Machine-learning estimates.

crystal; theory; remark; estimated band gap energy by the Tauc method [eV]
amorphous Si63Ba26Ta11 oxide; ML-r2SCAN with HSE06's shift; "a learned potential made the glass; this method failed a lab check"; 5.63
amorphous Ba0.57Ge0.3P0.13O1.5; ML-r2SCAN with HSE06's shift; "a learned potential made the glass; this method failed a lab check"; 4.94
amorphous Sn0.09Li0.09Te0.82; ML-r2SCAN with HSE06's shift; "a learned potential made the glass; this method failed a lab check"; 0.44
amorphous silicon boron aluminum oxynitride (B/(Si+B+Al) = 0.22, Al/(Si+B+Al) = 0.07, N/(N+O) = 0.18); ML-r2SCAN with HSE06's shift; "a learned potential made the glass; this method failed a lab check"; 5.95
amorphous Ta0.62Ba0.2Zr0.1Ge0.08O2.11; ML-r2SCAN with HSE06's shift; "a learned potential made the glass; this method failed a lab check"; 4.89
amorphous silicon calcium oxynitride (Ca/(Si+Ca) = 0.29, N/(N+O) = 0.17); ML-r2SCAN with HSE06's shift; "a learned potential made the glass; this method failed a lab check"; 5.78
amorphous Mg47Al42La11 oxide; ML-r2SCAN with HSE06's shift; "a learned potential made the glass; this method failed a lab check"; 5.47
amorphous Ir38Ti31Al31 oxide; ML-r2SCAN with HSE06's shift; "a learned potential made the glass; this method failed a lab check"; 3.83
amorphous hafnium lutetium oxynitride (Lu/(Hf+Lu) = 0.36, N/(N+O) = 0.4); ML-r2SCAN with HSE06's shift; "a learned potential made the glass; this method failed a lab check"; 3.44
amorphous Al32Si32B22Zr14 oxide; ML-r2SCAN with HSE06's shift; "a learned potential made the glass; this method failed a lab check"; 5.81
amorphous Ta0.69Zr0.26Si0.05O2.34; ML-r2SCAN with HSE06's shift; "a learned potential made the glass; this method failed a lab check"; 4.76
amorphous Zr0.47Ti0.38B0.15O1.93; ML-r2SCAN with HSE06's shift; "a learned potential made the glass; this method failed a lab check"; 4.28
amorphous Mg0.74P0.26O1.39; ML-r2SCAN with HSE06's shift; "a learned potential made the glass; this method failed a lab check"; 5.60
amorphous Zr0.47Ti0.42Sc0.11O1.94; ML-r2SCAN with HSE06's shift; "a learned potential made the glass; this method failed a lab check"; 4.30
amorphous Al0.21Se0.61S0.18; ML-r2SCAN with HSE06's shift; "a learned potential made the glass; this method failed a lab check"; 1.55
amorphous Ta0.66Si0.34O2.33; ML-r2SCAN with HSE06's shift; "a learned potential made the glass; this method failed a lab check"; 4.92
amorphous Sb37Ge3Se60; ML-r2SCAN with HSE06's shift; "a learned potential made the glass; this method failed a lab check"; 1.39
amorphous Si71Al17Lu12 oxide; ML-r2SCAN with HSE06's shift; "a learned potential made the glass; this method failed a lab check"; 6.62
amorphous Hf0.63Lu0.37O1.81; ML-r2SCAN with HSE06's shift; "a learned potential made the glass; this method failed a lab check"; 5.48
amorphous phosphorus aluminum barium oxynitride (Al/(P+Al+Ba) = 0.26, Ba/(P+Al+Ba) = 0.19, N/(N+O) = 0.08); ML-r2SCAN with HSE06's shift; "a learned potential made the glass; this method failed a lab check"; 6.45
amorphous In0.2Ge0.36Se0.3S0.14; ML-r2SCAN with HSE06's shift; "a learned potential made the glass; this method failed a lab check"; 0.54
amorphous Ge0.13Si0.07Sb0.32Te0.48; ML-r2SCAN with HSE06's shift; "a learned potential made the glass; this method failed a lab check"; 0.58
amorphous aluminum tin silicon oxynitride (Sn/(Al+Sn+Si) = 0.33, Si/(Al+Sn+Si) = 0.16, N/(N+O) = 0.16); ML-r2SCAN with HSE06's shift; "a learned potential made the glass; this method failed a lab check"; 3.49
amorphous Si0.56B0.33Al0.11O1.78; ML-r2SCAN with HSE06's shift; "a learned potential made the glass; this method failed a lab check"; 7.71
amorphous Ti0.4La0.27Zr0.21W0.12O1.98; ML-r2SCAN with HSE06's shift; "a learned potential made the glass; this method failed a lab check"; 4.26
amorphous Ta0.54Nb0.19La0.19Hf0.08O2.27; ML-r2SCAN with HSE06's shift; "a learned potential made the glass; this method failed a lab check"; 4.56
amorphous Si0.68Ta0.32O2.16; ML-r2SCAN with HSE06's shift; "a learned potential made the glass; this method failed a lab check"; 5.32
amorphous aluminum strontium boron silicon oxynitride (Sr/(Al+Sr+B+Si) = 0.19, B/(Al+Sr+B+Si) = 0.17, Si/(Al+Sr+B+Si) = 0.17, N/(N+O) = 0.32); ML-r2SCAN with HSE06's shift; "a learned potential made the glass; this method failed a lab check"; 4.87
amorphous zirconium hafnium oxynitride (Hf/(Zr+Hf) = 0.43, N/(N+O) = 0.48); ML-r2SCAN with HSE06's shift; "a learned potential made the glass; this method failed a lab check"; 3.08
amorphous Ti0.65Nb0.3Si0.05O2.15; ML-r2SCAN with HSE06's shift; "a learned potential made the glass; this method failed a lab check"; 4.08
amorphous P91Nb9 oxide; ML-r2SCAN with HSE06's shift; "a learned potential made the glass; this method failed a lab check"; 4.69
amorphous Y0.73Li0.13B0.14O1.37; ML-r2SCAN with HSE06's shift; "a learned potential made the glass; this method failed a lab check"; 5.43